compound  space group  system  functional  median lifetime (heat carriers) [ps]
RbGdW2O8  C2/c  at T = 300 K  ML-DFT-r2SCAN  7.9
CaSi6N8  Imm2  at T = 300 K  ML-DFT-r2SCAN  4.6
Cs4RbCuSb2  R-3m  at T = 300 K  ML-r2SCAN+rVV10  4.4
Ba3BInO6  R-3c  at T = 300 K  ML-DFT-r2SCAN  10.4
BiV2GaO6  R3  at T = 300 K  ML-r2SCAN+U  13.1
CsCuTlGaTe4  I-4  at T = 300 K  ML-r2SCAN+rVV10  15.1
La3GaInS7  P1  at T = 300 K  ML-r2SCAN+rVV10  11.5
MgPtF6  P-31c  at T = 300 K  ML-r2SCAN+U  13.3
orthorhombic HoCrO3  -  at T = 300 K  ML-r2SCAN+U  24.3
SrPb(VO4)2  C2/m  at 300 K  ML-DFT-r2SCAN  3.43
NiSn4As2P2O13  P42/mbc  at T = 300 K  ML-DFT-r2SCAN  6.2
RbLiThSe3  Cmcm  at 300 K  ML-r2SCAN+rVV10  10.6
CaTh(PO4)2  Pc  at T = 300 K  ML-DFT-r2SCAN  4.14
LuNb3(PO4)6  R3  at T = 300 K  ML-DFT-r2SCAN  1.47
Sn3O4  Pbam  at T = 300 K  ML-DFT-r2SCAN  12.5
Na4TlCuSn2S7  P21/m  at T = 300 K  ML-r2SCAN+rVV10  3.95
La2HfMg2Nb2NiO13  C2/c  at T = 300 K  ML-r2SCAN+U  8.7
BaZn(SeO4)2  P-3  at T = 300 K  ML-DFT-r2SCAN  3.43
CsYZnSe3  Cmcm  at T = 300 K  ML-r2SCAN+rVV10  8.8
YAuF4  P-1  at 300 K  ML-DFT-r2SCAN  5.1
Ca2AlSiP  P21/m  at T = 300 K  ML-DFT-r2SCAN  4.6
PbCr2O4  Pmmn  at 300 K  ML-r2SCAN+U  6.4
KAlP2Se4S3  P1  at T = 300 K  ML-r2SCAN+rVV10  2.49
BaTiF6  Fm-3m  at T = 300 K  ML-r2SCAN+U  1.10
AgAs2O4  P4/ncc  at T = 300 K  ML-DFT-r2SCAN  3.09
Sr2Ca3Si2N6  C2/c  at 300 K  ML-DFT-r2SCAN  4.4
PbCoSiO4  P21  at T = 300 K  ML-r2SCAN+U  8.4
Ba2Ca3PdSe2O14  P-1  at 300 K  ML-DFT-r2SCAN  5.7
Ca4CrMoO8  C2/m  at 300 K  ML-r2SCAN+U  5.6
Li2Hf3SiN6  C2  at T = 300 K  ML-DFT-r2SCAN  15.5
K2Zn3Te2Se2O12  P-3  at 300 K  ML-DFT-r2SCAN  4.2
Mg2SbN3  Cmcm  at T = 300 K  ML-DFT-r2SCAN  26.7